# A fitted model's guesses for known or invented materials

[ML-DFT (r2SCAN)] RbNa2H3 (space group Cm): mean lattice thermal conductivity with one isotope of each element at 300 K by the Boltzmann equation in r2SCAN = 2.04 W/(m K)
[ML-r²SCAN+rVV10] Fr2TiAs2 (space group Ibam), temperature: 300: mean lattice thermal conductivity with one isotope of each element at 300 K by the Boltzmann equation in r2SCAN = 1.15 W/(m K)
[ML-r²SCAN+rVV10] HgCd4Te5 (space group R3m): mean lattice thermal conductivity with one isotope of each element at 300 K by the Boltzmann equation in r2SCAN = 1.34 W/(m K)
[ML-DFT (r2SCAN)] BiZrO4 (space group P-1), at 300 K: isotopically pure lattice thermal conductivity = 2.33 W/(m K)